Approximate values from a learned model for materials that may not exist:

Compound; Theory; Remark; Result
KNbO3/PbSnO3 heterojunction on a (001) BiGa0.75In0.25O3 substrate; an ML model of a dielectric-dependent hybrid + spin-orbit coupling; this method failed a lab check; valence-band offset (KNbO3 minus PbSnO3) -0.53 eV
Sr0.5Ca0.5TiO3/BaSnO3 on BiIn0.5Y0.5O3(001); an ML model of a dielectric-dependent hybrid + spin-orbit coupling; this method failed a lab check; valence-band offset (Sr0.5Ca0.5TiO3 minus BaSnO3) 0.85 eV
β-Al0.25In0.5Ga1.25O3/β-Ga2O3 on β-Al0.25Ga1.75O3(010); an ML model of a dielectric-dependent hybrid + spin-orbit coupling; this method failed a lab check; valence-band offset (β-Al0.25In0.5Ga1.25O3 minus β-Ga2O3) 0.18 eV
BaxPb1−xZrO3 (x = 0.5)/Ba0.5Sr0.5Hf0.75Sn0.25O3 heterojunction on a (001) SrZrO3 substrate; an ML model of a dielectric-dependent hybrid + spin-orbit coupling; this method failed a lab check; valence-band offset (Ba0.5Pb0.5ZrO3 minus Ba0.5Sr0.5Hf0.75Sn0.25O3) 1.02 eV
β-Al0.75In0.5Ga0.75O3/β-AlInxGa1−xO3 (x = 0.5) heterojunction on a (010) β-Al0.25Ga1.75O3 substrate; an ML model of a dielectric-dependent hybrid + spin-orbit coupling; this method failed a lab check; valence-band offset (β-Al0.75In0.5Ga0.75O3 minus β-AlIn0.5Ga0.5O3) 0.09 eV
SrSnxTi1−xO3 (x = 0.75)/KxNa1−xTaO3 (x = 0.5) heterojunction on a (001) SrSn0.75Ti0.25O3 substrate; an ML model of a dielectric-dependent hybrid + spin-orbit coupling; this method failed a lab check; valence-band offset (SrSn0.75Ti0.25O3 minus K0.5Na0.5TaO3) -0.30 eV
SrTiO3/Y0.5Bi0.5ScO3 on Ba0.5Pb0.5Zr0.5Ge0.5O3(001); an ML model of a dielectric-dependent hybrid + spin-orbit coupling; this method failed a lab check; valence-band offset (SrTiO3 minus Y0.5Bi0.5ScO3) -0.43 eV
PbSnO3/LaGaO3 heterojunction on a (001) KNb0.75Sb0.25O3 substrate; an ML model of a dielectric-dependent hybrid + spin-orbit coupling; this method failed a lab check; valence-band offset (PbSnO3 minus LaGaO3) 0.54 eV
NaSbO3/PbGeO3 heterojunction on a (001) NaNbO3 substrate; an ML model of a dielectric-dependent hybrid + spin-orbit coupling; this method failed a lab check; valence-band offset (NaSbO3 minus PbGeO3) -1.71 eV
KTaO3/NaNbxSb1−xO3 (x = 0.75) heterojunction on a (001) CaTiO3 substrate; an ML model of a dielectric-dependent hybrid + spin-orbit coupling; this method failed a lab check; valence-band offset (KTaO3 minus NaNb0.75Sb0.25O3) 0.14 eV
β-(AlxLu1−x)2O3 (x = 0.375)/β-(AlxGa1−x)2O3 (x = 0.125) heterojunction on a (001) β-Ga2O3 substrate; an ML model of a dielectric-dependent hybrid + spin-orbit coupling; this method failed a lab check; valence-band offset (β-Al0.75Lu1.25O3 minus β-Al0.25Ga1.75O3) 0.39 eV
LaxBi1−xScO3 (x = 0.5)/YxBi1−xScO3 (x = 0.5) heterojunction on a (001) YScO3 substrate; an ML model of a dielectric-dependent hybrid + spin-orbit coupling; this method failed a lab check; valence-band offset (La0.5Bi0.5ScO3 minus Y0.5Bi0.5ScO3) -0.11 eV